Estimated by a model fitted to DFT

formula  symmetry  case  theory  result
B4 zinc oxide  -  defect pair of a zinc self-interstitial and a substitutional lithium impurity at the zinc site ($\mathrm{Zn_{i}}$–$\mathrm{Li_{Zn}}$)  ML-estimated hybrid DFT (HSE06)  complex binding energy ($\mathrm{Li_{Zn}}^{-}$ + $\mathrm{Zn_{i}}^{2+}$ -> ($\mathrm{Li_{Zn}}$–$\mathrm{Zn_{i}}$)$^{+}$, > 0 is attractive) 2.31 eV
monoclinic zirconia  P2$_1$/c  defect pair of an oxygen self-interstitial and a substitutional gallium impurity at the zirconium site ($\mathrm{O_{i}}$–$\mathrm{Ga_{Zr}}$)  estimated hybrid DFT (HSE06)  complex binding energy ($\mathrm{Ga_{Zr}}^{0}$ + $\mathrm{O_{i}}^{2+}$ -> ($\mathrm{Ga_{Zr}}$–$\mathrm{O_{i}}$)$^{2+}$, > 0 is attractive) 1.11 eV
α-gallium nitride  -  defect pair of the beryllium interstitial and a substitutional chlorine impurity at the nitrogen site ($\mathrm{Be_{i}}$–$\mathrm{Cl_{N}}$)  estimated hybrid DFT (HSE06)  complex binding energy ($\mathrm{Cl_{N}}^{0}$ + $\mathrm{Be_{i}}^{2+}$ -> ($\mathrm{Cl_{N}}$–$\mathrm{Be_{i}}$)$^{2+}$, > 0 is attractive) 0.31 eV
CuAu-type In$_{0.5}$Ga$_{0.5}$As  -  defect pair of a substitutional sulfur impurity at the arsenic site and a substitutional boron impurity at the gallium site (SAs–BGa), an ordered alloy  ML-hybrid DFT (HSE06)  complex binding energy (neutral defects, > 0 is attractive) -0.25 eV